- Mo3Cu3B8 [Pmm2]: ML-r²SCAN maximum integrated spin magnetization within an atomic sphere 0.31 Bohr magnetons
- Rh$_2$FeB$_2$ [No. 71]: ML-r²SCAN maximum integrated spin magnetization within an atomic sphere 2.54 Bohr magnetons
- MnP$_2$O$_8$ [No. 2]: ML-r²SCAN+rVV10 maximum integrated spin magnetization within an atomic sphere 2.48 Bohr magnetons
- BaRuTeO$_6$ [No. 149]: ML-r²SCAN maximum integrated spin magnetization within an atomic sphere 1.13 Bohr magnetons
- Ta11Cr [Cmmm]: ML-r²SCAN maximum integrated spin magnetization within an atomic sphere 2.26 Bohr magnetons
- MgMnN2 [P21/c]: ML-r²SCAN maximum integrated spin magnetization within an atomic sphere 2.38 Bohr magnetons
- Mg$_2$ZnCu$_3$H$_9$Br$_3$O$_9$ [No. 2]: ML-r²SCAN+U+rVV10 maximum integrated spin magnetization within an atomic sphere 0.71 Bohr magnetons
- MnFe$_3$NiAl$_3$ [No. 166]: ML-r²SCAN maximum integrated spin magnetization within an atomic sphere 3.22 Bohr magnetons
- Y2ZrNiF12 [R-3]: ML-r²SCAN+U maximum integrated spin magnetization within an atomic sphere 1.80 Bohr magnetons
- Heusler UNi$_2$In: ML-r²SCAN maximum integrated spin magnetization within an atomic sphere 1.75 Bohr magnetons
- La$_2$Ni$_2$Sn [No. 65]: ML-r²SCAN maximum integrated spin magnetization within an atomic sphere 0.18 Bohr magnetons
- Rb$_2$La$_3$Cu$_2$Mo$_6$F$_{39}$ [No. 10]: ML-r²SCAN+U maximum integrated spin magnetization within an atomic sphere 1.15 Bohr magnetons
- La10ZnIn3Co2 [P4/mmm]: ML-r²SCAN maximum integrated spin magnetization within an atomic sphere 0.67 Bohr magnetons
- Zr$_2$CoNi$_3$Si$_4$ [No. 115]: ML-r²SCAN maximum integrated spin magnetization within an atomic sphere 0.94 Bohr magnetons
- CaCo2Si2 [P4/mmm]: ML-r²SCAN maximum integrated spin magnetization within an atomic sphere 0.44 Bohr magnetons
- RuPd$_5$Mg$_2$ [No. 139]: ML-r²SCAN maximum integrated spin magnetization within an atomic sphere 1.70 Bohr magnetons
- YZnRuGe2 [I-4m2]: ML-r²SCAN maximum integrated spin magnetization within an atomic sphere 0.40 Bohr magnetons
- Nd$_9$ScMn$_3$Pt$_{24}$ [No. 121]: ML-r²SCAN (remark: 4f moments left out) maximum integrated spin magnetization within an atomic sphere 4.20 Bohr magnetons
- Sn$_4$Ni$_3$CoS$_8$ [No. 38]: ML-r²SCAN maximum integrated spin magnetization within an atomic sphere 1.71 Bohr magnetons
- ZrCrGeN [No. 164]: ML-r²SCAN maximum integrated spin magnetization within an atomic sphere 2.43 Bohr magnetons
- Ca$_2$Cr$_6$Co [No. 5]: ML-r²SCAN maximum integrated spin magnetization within an atomic sphere 2.94 Bohr magnetons
- Ru$_2$SiP [No. 14]: ML-r²SCAN maximum integrated spin magnetization within an atomic sphere 0.33 Bohr magnetons
- Ca$_6$Ni$_2$Ag [No. 166]: ML-r²SCAN maximum integrated spin magnetization within an atomic sphere 0.25 Bohr magnetons
- CuBe$_4$O$_4$F [No. 198]: ML-r²SCAN+U maximum integrated spin magnetization within an atomic sphere 0.82 Bohr magnetons